The room-temperature ML-estimated elastic constant C44 in KC$_{3}$ is 7.3 GPa.
BrNiIn$_{5}$ — ML-estimated C44: 23.5 GPa